Estimates, from a fitted model

Columns: ML-estimated melting point [K]; ML-estimated mean atomic volume [Å³]
Y2Pd = 1339 25.4
KCs2I3 = 844 48.2
GaH9C3 = 293 10.19
NaAuO2 = 1079 13.10
NaZn2 = 699 19.29
Hf3Al3PdPt3 = 1932 16.88
EuI3 = 841 39.8
MgPd3O4 = 1699 11.13